Estimates from a network trained on simulations (not simulated directly).

With ML-DFT-r2SCAN, we obtain for TiHf3PoTe (P4mm) a plasma frequency of 2.6 eV.
Calculations on C18H18S4 (P2_1/c) with ML-DFT-r2SCAN yield a static relative permittivity of 4.1.
Calculations on the (011) surface of ordered BaSn0.5Ge0.5 (Amm2) with ML-DFT-r2SCAN yield a specific surface energy of 0.5 J m⁻².
With ML-r2SCAN+rVV10 with HSE06 band edges, we obtain for Y3TaO7(110) covered by Al(100) (remark: this method failed a lab check) a Schottky barrier to the conduction band of 0.6 eV.
Calculations on Sr3(AsO4)2 (R-3m) with ML-DFT-HSE06 yield an optical dielectric constant of 3.1.
Calculations on Ga5IrCa (P4/mmm) with ML-DFT-r2SCAN yield a predicted bandgap of 0.0 eV.
Calculations on In3Al6Sc2Y8 (C2/m) with ML-DFT-r2SCAN yield a plasma frequency of 1.8 eV.
With ML-DFT-r2SCAN, we obtain for BAs(001) contacted by YZn an energy per unit interface area of -0.7 J m⁻².
With ML-RPBE, we obtain for the (010) surface of Zr3SiO (Cmcm) an adsorption energy of atomic hydrogen at the GGA-RPBE level of -0.9 eV.
With ML-r2SCAN+U, we obtain for Cr4V6P7O33 (I4/mmm) a bulk modulus B_0 of 182 GPa.
With ML-r2SCAN with HSE06 band edges, we obtain for a Ga self-interstitial in WGaN3 (C2/c) (under the most favorable growth conditions for the defect) (remark: further charges may be stable) an E_form (E_F at midgap) of 0.9 eV.
Calculations on the PbZrO3/SrxPb1−xZrO3 (x = 0.5) heterojunction, coherently strained to (001)-oriented SrTiO3 with an ML model of a dielectric-dependent hybrid + SOC (remark: this method failed a lab check) yield a ΔE_v (first layer relative to the second layer) of -0.1 eV.
Calculations on a-In2O3–SiO2 (49.3 mol% In2O3, 50.7 mol% SiO2) with ML-r2SCAN+rVV10 (remark: a learned potential made the glass) yield an energy of formation from the elements of -2.2 eV/atom.
Calculations on La2CoAs (P-6m2) with ML-r2SCAN+rVV10 yield a modulus of rigidity (G) of 26 GPa.
With ML-DFT-r2SCAN, we obtain for a neutral Ag monovacancy in TiZnAgTl2Te4 (Pccm) (in the silver-rich limit) an E_f of 0.5 eV.
With ML-r2SCAN+rVV10, we obtain for the (131) surface of AuGdSrTe3 (Cmcm) a specific surface energy of 0.5 J m⁻².
Calculations on the AlP/AlxGa1−xP (x = 0.1875) heterojunction, coherently strained to (110)-oriented Ge with ML-HSE06 + SOC (remark: this method failed a lab check) yield a ΔE_c (second layer relative to the first layer) of 0.3 eV.
With ML-DFT-r2SCAN, we obtain for Co44Fe34B22 metallic glass (remark: a learned potential made the glass) a ρ of 7.9 g/cm^3.
Calculations on a-ZrO2-SiO2-TiO2 (molar ratio 61:23:16) with ML-r2SCAN+rVV10 (remark: a learned potential made the glass) yield a ρ of 4.5 g/cm^3.
With ML-r2SCAN with hybrid band edges, we obtain for amorphous Ga0.9Sc0.1O1.5 on InGaAs2 (remark: a learned potential made the glass; this method failed a lab check) a conduction band discontinuity (insulator relative to the semiconductor) of 0.9 eV.
Calculations on a-Al2O3–Ta2O5–MgO–SrO (50 mol% Al2O3, 16.7 mol% Ta2O5, 16.7 mol% MgO, 16.7 mol% SrO) with ML-r2SCAN with HSE06's shift (remark: a learned potential made the glass; this method failed a lab check) yield a predicted optical band gap (Tauc) of 5.2 eV.
Calculations on Cs2SbF7 (C2/c) with ML-DFT-r2SCAN yield an electron band mass of 1.1 m_0.
Calculations on Rb2PtS2(011)/RbLaO2(0001), coincidence cell 4 with ML-r2SCAN+rVV10 with HSE06 band edges yield a ΔE_v (film relative to the substrate) of 0.8 eV.
With ML-r2SCAN+rVV10, we obtain for the (001) surface of In2PbSe4 (Pnma) a specific surface energy of 0.5 J m⁻².
Calculations on a-Te59Sb16Ge13Se12 with ML-DFT-r2SCAN (remark: a learned potential made the glass) yield a static relative permittivity of 32.
With ML-DFT-r2SCAN, we obtain for the (11-20) surface of ordered Hf0.5Ti1.5InC (P3m1) a specific surface energy of 2.1 J m⁻².
With ML-r2SCAN+rVV10, we obtain for the 1L Bi2Te3/Zn(0001) interface a work of adhesion W_adh for rigid separation of 0.5 J m⁻².
With ML-r2SCAN+rVV10, we obtain for a-S40Sb38Se19P3 (remark: a learned potential made the glass) a ρ of 4.4 g/cm^3.
Calculations on monolayer TiS3 on NiSi2(111) with ML-r2SCAN+rVV10 with HSE06 band edges (remark: this method failed a lab check) yield a Schottky barrier to the conduction band of 0.2 eV.
With an ML model of a dielectric-dependent hybrid + SOC, we obtain for the β-Al1.25In0.25Ga0.5O3/β-(AlxGa1−x)2O3 (x = 0.125) heterojunction, coherently strained to (010)-oriented β-Al0.75Ga1.25O3 (remark: this method failed a lab check) a ΔE_c (second layer relative to the first layer) of -0.5 eV.
Calculations on CdCaF4 (P2/m) with ML-r2SCAN+rVV10 yield an electron band mass of 0.6 m_0.
With ML-r2SCAN+rVV10, we obtain for CaAs2In7 (I4/mmm) a bulk modulus B_0 of 48 GPa.